Approximate values from a learned model (not simulated directly).

Fddd titanium digermanide (111) contact on Fm-3m lead sulfide (110) by ML-r2SCAN+rVV10 with HSE06 band edges (remark: this method failed a lab check) => electron barrier -0.12 eV